Values estimated by a neural network for real and hypothetical materials (not calculations)

crystal & symmetry & system & functional & remark & result \\
\hline
hexagonal Ge (germanium) & P6$_3$/mmc, no. 194 & dilute Sb impurity & ML-DFT (r2SCAN) & - & heat of solution from its element 0.73 eV \\
orthorhombic CdAlSbSe & Pca2$_1$, no. 29 & - & ML-DFT (r2SCAN) & - & electronic permittivity 8.1 \\
CrP$_2$/AlN(000$\bar{1}$) stack & - & - & ML-DFT (r2SCAN) & - & interface energy 2.28 J/m² \\
monoclinic VC$_2$O$_7$ & C2/c, no. 15 & - & ML-r2SCAN+U and HSE06 & - & electronic permittivity 2.98 \\
Fe5Rh4Co & P4/mmm & - & ML-DFT (r2SCAN) & - & predicted band gap 0.00 eV \\
tetragonal VO(TeO$_4$) & P4/n, no. 85 & 300 K & ML-r2SCAN+U+rVV10 & - & isotopically pure lattice thermal conductivity 8.1 W/(m K) \\
tetragonal CaHo$_2$Bi$_4$Se$_4$S$_6$ & P$\bar{4}$m2, no. 115 & - & ML-HSE06 with spin-orbit coupling where it matters, over all directions & - & electron effective mass 0.224 m_e \\
hexagonal PtSn(10$\bar{1}$0)/orthorhombic Cs$_2$P$_3$(001) & - & - & ML-r2SCAN+rVV10 & this method failed a lab check & work of separation 0.47 J/m² \\
LuNb on amorphous HfO2 & - & - & ML-DFT (r2SCAN) & a learned potential made the glass & unrelaxed work of separation 3.68 J/m² \\
trigonal PbSnI$_6$ & P$\bar{3}$m1, no. 164 & aluminum in an interstitial position (Al$_\text{i}$) & an ML model of the study of a defect (r2SCAN+rVV10, against HSE06's band edges, with one trapped carrier's self-interaction removed) & further charges may be stable & defect's formation energy in mid-gap, under the growth that favours it 1.01 eV \\
monoclinic C$_{18}$H$_{32}$O$_{22}$Sc$_2$ & P2$_1$, no. 4 & - & ML-r2SCAN+rVV10 & - & hole mass 10.4 m_e \\
tetragonal IrO$_2$ (iridium oxide) & P4$_2$/mnm, no. 136 & (110) face & ML-DFT (r2SCAN) & - & adsorption energy of F by r2SCAN -0.07 eV \\
non-crystalline Sb$_9$Se$_{85}$Ta$_6$ & - & - & ML-r2SCAN+rVV10 & a learned potential made the glass & Young's modulus 15.2 GPa \\
Na2LiGeH7 & P-1 & - & ML-DFT (r2SCAN) & - & formation energy -0.20 eV/atom \\
hexagonal NiMg$_2$ & P6$_3$/mmc, no. 194 & - & ML-DFT (r2SCAN) & - & predicted band gap 0.00 eV \\
CuTi gate on amorphous ZrO$_2$ & - & - & ML-DFT (r2SCAN) & a learned potential made the glass; this method failed a lab check & effective work function 3.82 eV \\